ML estimates for real and hypothetical materials (not calculations)

When CaCuC2O6 (P-1, no. 2) is calculated with ML-r²SCAN, the estimated least direct gap slope with log volume is 0.14 eV. We ran ML-r²SCAN on WPb2O4 (C2/c, no. 15) and found that its estimated least direct gap slope with log volume is 1.35 eV. When Sn2Se3O12 (P31m, no. 157) is calculated with ML-r²SCAN, the estimated least direct gap slope with log volume is -4.97 eV. When ZrAg2Cs2S4 (C222, no. 21) is calculated with ML-r²SCAN+rVV10, the estimated least direct gap slope with log volume is -0.29 eV. We ran ML-r²SCAN+U on Fe3Na5Sb2O10 (P212121, no. 19) and found that its estimated least direct gap slope with log volume is 0.67 eV. We ran ML-r²SCAN+rVV10 on Al8O7Cl8 (P21/m, no. 11) and found that its estimated least direct gap slope with log volume is -0.03 eV. When Mn6K9Br7F14 (C2, no. 5) is calculated with ML-r²SCAN+U, the estimated least direct gap slope with log volume is -1.75 eV. We ran ML-r²SCAN on GaCuLaSrO5 (Cm, no. 8) and found that its estimated least direct gap slope with log volume is -0.23 eV. We ran ML-r²SCAN+U+rVV10 on InOCl (Pmmn) and found that its estimated least direct gap slope with log volume is -0.38 eV. We ran ML-r²SCAN on Ba8Sb4O17 (Cm, no. 8) and found that its estimated least direct gap slope with log volume is -0.96 eV. We ran ML-r²SCAN on Rb2Cr2Se3O9F2 (Cm, no. 8) and found that its estimated least direct gap slope with log volume is -0.43 eV. We ran ML-r²SCAN+rVV10 on Sn6Ti3Ba6Te12S8 (P-1, no. 2) and found that its estimated least direct gap slope with log volume is 1.65 eV.